Surrogate-model predictions

FePt (001) on a Nb₃Te₄ (10-10) substrate by surrogate r²SCAN+rVV10 → work of separation 2.12 J/m²
Pnma Li3PO4(101) on P63/mmc InGaO3(11-20) by surrogate r²SCAN+rVV10 → work of separation 1.09 J/m²